Machine-learning estimates, not calculations

ML-predicted r2SCAN+rVV10 predicts that Pnma Pd3B(110) on Ccce AuSn4(010) has a separation work of 2.11 J/m^2.
ML-predicted r2SCAN+rVV10 gives SrRuO3(010) covered by HfGe2(010) a separation work of 4.45 J/m^2.
ML-predicted r2SCAN+rVV10 gives Fm-3m Fe3Si(110) on P213 PdGa(110) a separation work of 2.94 J/m^2.
ML-predicted r2SCAN+rVV10 predicts that P-6m2 WC(11-20) on P4/nmm InBi(102) has a separation work of 2.15 J/m^2.
ML-predicted r2SCAN+rVV10 gives ZnF2(110) covered by OsSb2(110) a separation work of 0.5 J/m^2.
ML-predicted r2SCAN+rVV10 gives Mg2SiO4(101) covered by InGa3N4(010) [wurtzite (11-20)] a separation work of 1.78 J/m^2.
ML-predicted r2SCAN+rVV10 gives F-43m InAs(110) on Pm-3m Sr3BiN(110) a separation work of 0.7 J/m^2.
ML-predicted r2SCAN+rVV10 predicts that BaPd(010) covered by MoSi2(001) has a separation work of 1.6 J/m^2.
ML-predicted r2SCAN+rVV10 gives R-3c IrF3(0001) on R-3m KLaTe2(0001) a separation work of 1.14 J/m^2.
ML-predicted r2SCAN+rVV10 predicts that I4/m Nb5Te4(110) on I4/mmm In(101) has a separation work of 0.72 J/m^2.
ML-predicted r2SCAN+rVV10 predicts that Fm-3m Rh2P(110) on F-43m ScPdSb(110) (remark: this method failed a lab check: work of separation) has a separation work of 2.46 J/m^2.
ML-predicted r2SCAN+rVV10 predicts that CuScO2(11-22) covered by NdS(100) (remark: this method failed a lab check: work of separation) has a separation work of 1.74 J/m^2.